TmTaC₂ (R3̄m)
functional: ML-r²SCAN
remark: 4f levels left out
estimated band-gap energy: 0.00 eV